Neural-network predictions for materials that may not exist:

## PdNbO4 (space group P2/c)
ML-r2SCAN meta-GGA results
remark: without LO-TO splitting
ω_max(Γ): 761 cm-1

## a-SiO2/a-HfO2 (oxide layer: 75% Sc + 25% La)
ML-r2SCAN meta-GGA results
remark: a learned potential made the glass; this method failed a lab check; the HfO2 is largely crystalline
change in threshold voltage: -0.282 V

## MoAs2O7 (space group P1, no. 1), neutral vacant oxygen site, at the O-rich extreme
ML-r²SCAN+U results
E_form: 1.28 eV

## iron sulfide FeS3 (space group P2_1/m, no. 11)
ML-rev-vdW-DF2 results
formation energy from the elements: -0.35 eV/atom

## Sc2HfAs3 (space group P-3m1), (10-12) surface
an ML model of the study of adsorption in HSE06 (starting from r²SCAN+rVV10's structures) results
ΔE_ads(CO) at the HSE06 level: -0.69 eV

## A15 Mo3Ir(1 0 0) surface
ML-DFT (PBEsol) results
work function φ: 4.60 eV

## Zn3Sb2P4 (space group Pna2_1, no. 33), substitutional lithium on the zinc site
ML-r²SCAN+rVV10 with HSE06 band edges results
remark: further charges may be stable
acceptor ionization energy (0/-): 0.02 eV

## bilayer of BiI2
ML-r²SCAN+rVV10 results
remark: this method failed a lab check
reversible work of separation per unit interface area: 0.194 J/m²

## half-Heusler TaRuSb(110) deposited on cubic BaSnO3(110)
ML-r²SCAN+rVV10 with HSE06 band edges results
Ev(TaRuSb) - Ev(BaSnO3): 2.86 eV

## K(110) on YF3(010) (β-YF3 structure)
ML-r²SCAN+rVV10 results
remark: this method failed a lab check
interfacial cleavage energy: 0.24 J/m²

## potassium aluminum niobium oxide K4Al3NbO8 (space group Cmcm, no. 63)
ML-r2SCAN meta-GGA results
formation energy from the elements: -2.63 eV/atom

## La2Ag2O2SeS (space group C2/c, no. 15)
ML-evGW0 results
predicted E_gap: 2.66 eV